These calculated values have been blurred a little, so none is exact.

The approximate hybrid DFT (HSE06) prediction for the trap depth E<sub>c</sub> − E<sub>t</sub> (-/0) of Li on Mg's site next to Li on Mg's site in MgO (Fm-3m) is 6.19 eV.
[approximate r2SCAN+rVV10 with HSE06 band edges] The conduction band offset E<sub>c</sub>(GaTe) − E<sub>c</sub>(HfSSe) for GaTe/HfSSe bilayer is 1.4 eV.
For Ge/AlAs0.75P0.25 on GaAs(110), approximate HSE06 + SOC gives the valence band offset E<sub>v</sub>(Ge) − E<sub>v</sub>(AlAs<sub>0.75</sub>P<sub>0.25</sub>) as 1.64 eV.
If approximate DFT (r2SCAN) is used for the Sn–vacancy pair moving on the Mg sublattice in rock-salt MgO (q=0), the resulting maximum E<sub>saddle</sub> among steps that move the dopant is 2.69 eV.
